## Lu3Si5/c-BN(110) Schottky contact
ML-r2SCAN with HSE06 band edges results
remark: this method failed a lab check
p-type barrier height: 3.20 eV